Estimates for ideal, clean interfaces

| compound | functional | remark | W<sub>sep</sub> [J/m2] |
|---|---|---|---|
| hexagonal CuS(0001)/tetragonal Ta<sub>2</sub>Si(112) | ML-predicted r2SCAN+rVV10 | - | 3.6 |
| cubic Sr<sub>3</sub>SnO(100)/C15 PrMg<sub>2</sub>(110) | ML-predicted r2SCAN+rVV10 | - | 1.4 |
| cubic PbS(100)/SiO<sub>2</sub>(100) (P4<sub>1</sub>2<sub>1</sub>2) | ML-predicted r2SCAN+rVV10 | - | 1.7 |
| cubic RuAl(100)/L12 ThRh<sub>3</sub>(110) | ML-predicted r2SCAN+rVV10 | - | 5.1 |
| Cmcm TiSi2(010) on R-3m BaNiF6(10-10) | ML-predicted r2SCAN+rVV10 | this method failed a lab check: work of separation | 3.4 |
| TiAl(101) on top of CeO<sub>2</sub>(110) | ML-predicted r2SCAN+rVV10 | this method failed a lab check: a work of adhesion's change between two substrates | 2.3 |
| tetragonal Nb<sub>3</sub>Si<sub>2</sub>(110)/fcc Ag(110) | ML-predicted r2SCAN+rVV10 | - | 2.7 |
| cubic LuRh<sub>2</sub>(111)/trigonal NiTe<sub>2</sub>(0001) | ML-predicted r2SCAN+rVV10 | - | 2.3 |